Estimates from a network trained on simulations (not calculations).

[ML-HSE06] MnAl2SSe3 [P21212]: predicted bandgap energy = 3.24 eV
[ML-HSE06] CsNaCaTe2 [C2/m]: predicted bandgap energy = 3.12 eV
[ML-HSE06] Cs2InBr5 [P4/mmm]: predicted bandgap energy = 2.92 eV
[ML-HSE06] Bi2Ti5Sn17O48 [C2]: predicted bandgap energy = 1.82 eV
[ML-HSE06] ordered K0.2Na0.8Cl [R-3m]: predicted bandgap energy = 6.47 eV
[ML-HSEsol] Sn2VO6 [R3m]: predicted bandgap energy = 2.60 eV
[ML-HSE06] Na3AsSe3 [P213]: predicted bandgap energy = 2.84 eV
[ML-HSE06] NaLiCr2F12 [C222]: predicted bandgap energy = 2.72 eV
[ML-HSE06] KMg2ScS4 [P-3m1]: predicted bandgap energy = 3.10 eV
[ML-HSE06] Ca6Co3FeO12 [C2]: predicted bandgap energy = 2.59 eV
[ML-HSE06] Ca2NiPt4As3 [P-4m2]: predicted bandgap energy = 0.00 eV
[an ML model of an optimally tuned hybrid with spin-orbit coupling] Cd3Sb3As2PSe3 [Cm]: predicted bandgap energy = 0.77 eV
[ML-evGW0] YMg3N3 [P63/mmc]: predicted bandgap energy = 3.26 eV
[ML-HSE06] KAgTiO3 [C2/c]: predicted bandgap energy = 3.61 eV
[ML-HSE06] NiIn3P6Te2O24 [P1]: predicted bandgap energy = 2.24 eV
[ML-HSE06] CaIrAgSb2 [P4/nmm]: predicted bandgap energy = 0.00 eV